Estimated by a model fitted to DFT

crystal, functional, work of interfacial separation [J/m2]
cubic thorium mononitride (100)/tetragonal yttrium tetraboride (001) interface, surrogate r2SCAN+rVV10, 4.6
R-3 Y6WO12(11-20) on R-3 ScCl3(0001), surrogate r2SCAN+rVV10, 0.3
cubic V₃Sn(100)/body-centered tetragonal indium(001) interface, surrogate r2SCAN+rVV10, 2.1
monoclinic hafnium tritelluride (001)/cubic lanthanum(111) interface, surrogate r2SCAN+rVV10, 2.1